Estimates for ideal, clean interfaces

cubic NiAl (110)/tetragonal CuGaSe2 (110); ML-estimated r2SCAN+rVV10 (remark: this method failed a lab check: work of separation); work of separation per unit area 1.13 J m-2